A fitted model's guesses for known or invented materials:

ML-r²SCAN+rVV10 with HSE06 band edges gives Pnnm CaBr2(100) on Pm-3m Mg3NF3(100) a valence band offset of CaBr2 with respect to Mg3NF3 of -1.52 eV.
ML-r²SCAN+rVV10 with HSE06 band edges gives Pbcm CaNb2O4(010) on F-43m BN(110) a valence band offset of CaNb2O4 with respect to BN of 4.11 eV.
ML-r²SCAN+rVV10 with HSE06 band edges gives orthorhombic AlO2H(100) on an orthorhombic Sb(010) substrate a valence band offset of AlO2H with respect to Sb of -3.66 eV.
ML-r²SCAN+rVV10 with HSE06 band edges gives cubic Li2S(110) on a hexagonal AcBr3(10-10) substrate a valence band offset of Li2S with respect to AcBr3 of 1.33 eV.
ML-r²SCAN+rVV10 with HSE06 band edges gives cubic OsSi(100) on a monoclinic TaON(11-1) substrate a valence band offset of OsSi with respect to TaON of 2.36 eV.
ML-r²SCAN+rVV10 with HSE06 band edges predicts that rhombohedral NaTlO2(10-14) on a tetragonal CuInS2(101) substrate has a valence band offset of NaTlO2 with respect to CuInS2 of -1.44 eV.
ML-r²SCAN+rVV10 with HSE06 band edges gives orthorhombic Cs2S3(010) on a tetragonal GeO2(100) substrate a valence band offset of Cs2S3 with respect to GeO2 of 3.43 eV.
ML-r²SCAN+rVV10 with HSE06 band edges predicts that rhombohedral Bi2Te3(0001) on a cubic InP(111)B substrate has a valence band offset of Bi2Te3 with respect to InP of -0.64 eV.
ML-r²SCAN+rVV10 with HSE06 band edges gives F-43m CdS(110) on I-42d AgAlTe2(103), fit 2 a valence band offset of CdS with respect to AgAlTe2 of -1.11 eV.
ML-r²SCAN+rVV10 with HSE06 band edges gives rhombohedral LaCuO2(01-12) on a cubic GaSb(100) substrate a valence band offset of LaCuO2 with respect to GaSb of -2.50 eV.
ML-r²SCAN+rVV10 with HSE06 band edges predicts that rhombohedral InSe(0001) on a cubic Si(100) substrate has a valence band offset of InSe with respect to Si of 0.04 eV.
ML-r²SCAN+rVV10 with HSE06 band edges predicts that cubic LiI(100) on a hexagonal GaN(11-20) substrate has a valence band offset of LiI with respect to GaN of -0.09 eV.
ML-r²SCAN+rVV10 with HSE06 band edges gives cubic PbS(100) on a tetragonal ScVO4(101) substrate a valence band offset of PbS with respect to ScVO4 of 3.25 eV.
ML-r²SCAN+rVV10 with HSE06 band edges predicts that orthorhombic Cs2Se3(110) on a cubic BP(110) substrate has a valence band offset of Cs2Se3 with respect to BP of 0.28 eV.
ML-r²SCAN+rVV10 with HSE06 band edges predicts that orthorhombic SiS2(010) on a hexagonal LiO(11-20) substrate has a valence band offset of SiS2 with respect to LiO of -0.76 eV.
ML-r²SCAN+rVV10 with HSE06 band edges predicts that α-Li2O(111) on an orthorhombic YAlO3(001) substrate has a valence band offset of Li2O with respect to YAlO3 of 1.06 eV.